At the ML-r2SCAN+rVV10 shifted to the HSE06 gap level, rhombohedral HgK2Rb2Sb2 (R-3m, no. 166) shows an onset of direct absorption at 1 per μm of 2.01 eV.
At the ML-r2SCAN shifted to the HSE06 gap with spin–orbit coupling level, CsP2BrO8 (Pca21) shows an onset of direct absorption at 1 per μm of 3.99 eV.